| formula | symmetry | system | functional | remark | (0/-1) defect level above the top of the valence band [eV] |
|---|---|---|---|---|---|
| Be₂TeSe | Pna2₁ | Mn dopant on a Te site (Mn_Te) | ML-DFT-HSE06 | further charges may be stable | 1.50 |
| InAsO₄ | Pnc2 | As-on-In antisite defect (As_In) | ML-r2SCAN with HSE06 band edges | further charges may be stable | 3.42 |
| Bi₂SnO₆ | Pna2₁ | C dopant on a Bi site (C_Bi) | ML-r2SCAN with HSE06 band edges | further charges may be stable | 1.40 |
| Lu₃AlO₆ | Ia3̄ | O vacancy (V_O) | ML-r2SCAN with HSE06 band edges | further charges may be stable | 4.80 |
| Ba₃Mg₂GeAsN₃ | P2₁/m | Ba vacancy (V_Ba) | ML-DFT-HSE06 | further charges may be stable | 0.07 |
| LiNpSe2 | R-3m | Np vacancy | ML-r2SCAN+rVV10 with HSE06 band edges | further charges may be stable | 0.22 |
| RhAs₂ | P2₁/c | Ge dopant on an As site (Ge_As) | ML-DD-RSH-CAM | further charges may be stable | 0.00 |
| SiB₄CP₄ | R3m | Si-on-P antisite defect (Si_P) | ML-DFT-HSE06 | further charges may be stable | 0.11 |